Compound, Symmetry, Method, G [GPa]
Mg3NiGa3Ge2, No. 189, ML-DFT (PBEsol), 40.5